Please note that all values here are machine-learned estimates of the indicated method's results, not actual calculations or measurements. Some random noise has been added.

For the Co(0001)/Ta2O5(100) (B-type pentoxide structure) stack with 3.7 atoms of Cl per square nanometre between the layers (remark: this method failed a lab check: a work of adhesion's change between two substrates), the ML-predicted r²SCAN+rVV10 relaxed film-substrate work of separation is 0.3 J m-2.
With the ML-predicted r²SCAN functional, the relaxed work of adhesion for the Ag(001)/ZnO(10-10) (wurtzite structure) stack with a sheet density of 3.0e14 Cl atoms per cm² between the layers (remark: not checked against measurements) works out to about 0.45 J m-2.
ML-predicted r²SCAN relaxed separation work (lower of the values for leaving the impurity on the film or on the substrate) for an interface holding H at an areal density of 11.0 nm^-2 between CuPd(110) and Sr-ended SrVO3(001) (cubic perovskite structure) (remark: not checked against measurements): 0.9 J m-2.
The predicted impurity-modified work of separation for Au(001) deposited over Al at an areal density of 12.8 nm^-2 on LiTaO3(10-10) (lithium niobate structure) (remark: not checked against measurements), using ML-predicted r²SCAN, is 1.35 J m-2.
Within the ML-predicted r²SCAN approximation, the work of separation (relaxed, with the impurity staying on whichever surface gives the lower energy) for Ir(111) on Ru-ended RuSi(111) (caesium chloride structure) with Cl at a coverage of 0.14 ML trapped beneath the film (remark: not checked against measurements) takes the value about 1.6 J m-2.
The predicted work of separation (relaxed separated slabs minus the joined interface, per unit area, with the impurity on its preferred side) for the interface between Cu(111) and SrO-ended SrTiO3(001) (cubic perovskite structure) containing 9.2 Cr atoms per square nanometre (remark: not checked against measurements), using ML-predicted r²SCAN, is about 1.3 J m-2.
System: a layer of Ru(0001) on a substrate of TaB(111) (CrB structure) with F at 8.2 atoms per nm² sandwiched between them (remark: this method has passed no lab check, and failed one on pairs that react); functional: ML-predicted r²SCAN+rVV10; impurity-modified work of separation: about 1.0 J m-2.
Within ML-predicted r²SCAN, the work of separation after relaxation for Ag(001) deposited over Cr at 0.45 monolayer coverage on W-ended WC(0001) (tungsten carbide structure) (remark: not checked against measurements) comes to 2.3 J m-2.
For reference, the ML-predicted r²SCAN+rVV10 work of adhesion (energy per area to part the interface into relaxed surfaces, leaving the impurity where the energy is lower) for La(111) on Hf-ended HfB2(0001) (aluminium diboride structure) with 3.9e14 atoms/cm² of S trapped beneath the film (remark: this method has passed no lab check, and failed one on pairs that react) is 2.4 J m-2.
Evaluating the relaxed adhesion energy (work per area to split the interface, minimized over which surface keeps the impurity) for the interface between Co(0001) and La2SiO5(100) (X1 oxyorthosilicate structure) containing a sheet density of 2.9e14 Si atoms per cm² (remark: this method failed a lab check: a work of adhesion's change between two substrates) with ML-predicted r²SCAN+rVV10 gives about 1.3 J m-2.
The ML-predicted r²SCAN+rVV10 functional places the relaxed interfacial work of separation for Cu(001) deposited over F at a coverage of 1/3 ML on MoB(112) (α-MoB structure) (remark: this method has passed no lab check, and failed one on pairs that react) at about 1.8 J m-2.
Density functional theory with ML-predicted r²SCAN+rVV10 puts the work of adhesion (energy per area to part the interface into relaxed surfaces, leaving the impurity where the energy is lower) for the Os(0001)/B-ended NbB2(0001) (aluminium diboride structure) interface after the addition of F at 1/4 monolayer coverage (remark: this method has passed no lab check, and failed one on pairs that react) at 1.4 J m-2.
For the Ag(111)/HfO2(001) (baddeleyite structure) boundary decorated with S at a coverage of 0.95 ML (remark: not checked against measurements), the impurity-modified work of separation expected from ML-predicted r²SCAN is 0.1 J m-2.
For the relaxed work of separation (cost per unit area of detaching the film, with the impurity on the more favourable face) for Ru(0001) deposited over C at an areal density of 11.4 nm^-2 on MoN(10-10) (δ-MoN structure) (remark: not checked against measurements), the ML-predicted r²SCAN value is about 2.3 J m-2.
